Estimated by a model fitted to DFT

diamond cubic Si in Fd-3m, cubic, complex formed by Cu at an interstitial site and vanadium at an interstitial site; estimated HSE06; association energy for Fermi energy at the valence band edge (positive = bound): -0.34 eV
4H-SiC, Co-vacancy pair (Co_Si–V_C); surrogate HSE06; association energy for (Co_Si-V_C) (q = +1) from Co_Si (q = -1) + V_C (q = +2) (positive = bound): 2.45 eV
HfZrO₄ in Pc, monoclinic, Lu-Y pair (Lu_Zr–Y_Zr), compositionally ordered alloy; ML-estimated HSE06; association energy for (Lu_Zr-Y_Zr) (q = +1) from Lu_Zr (q = +1) + Y_Zr (q = 0) (positive = bound): 0.82 eV
corundum Al₂O₃, vacancy-assisted diffusion of substitutional Cu on Al sites, q=-4; estimated r²SCAN; migration barrier: 2.28 eV
wurtzite GaN, migration of the Ru interstitial, q=+1; ML-estimated r²SCAN; migration barrier: 1.34 eV
bixbyite In₂O₃ in Ia-3, cubic, complex formed by an Al atom occupying an In lattice site and vanadium at an interstitial site; surrogate HSE06 (remark: shallow levels aren't counted); (+3/+2) CTL above the VBM: 2.06 eV
cuprite Cu₂O, migration of the Br interstitial, q=-1; ML-r²SCAN; migration barrier: 0.28 eV
rutile SnO2 in P42/mnm, Nb on Sn's site next to interstitial Cl; estimated HSE06; association energy for (Nb_Sn-Clᵢ) (q = +2) from Nb_Sn (q = +1) + Clᵢ (q = +1) (positive = bound): -0.05 eV
β-Ga2O3 in C2/m, interstitial Li next to interstitial O; ML-predicted HSE06; association energy for (Liᵢ-Oᵢ) (q = +2) from Liᵢ (q = +1) + Oᵢ (q = +1) (positive = bound): -0.18 eV
α-Ge, Te-Ge pair (Te_Ge–Geᵢ); ML-predicted HSE06; association energy for neutral defects (positive = bound): 0.57 eV
HfO₂ in Pca2₁, orthorhombic, Li-C pair (Li_Hf–Cᵢ); surrogate HSE06 (remark: shallow levels aren't counted); (-2/-3) CTL below the CBM: 2.01 eV
zinc-blende InP, P-Sc pair (P_In–Sc_In); ML-predicted HSE06 (remark: shallow levels aren't counted); (+1/0) CTL above the VBM: 1.02 eV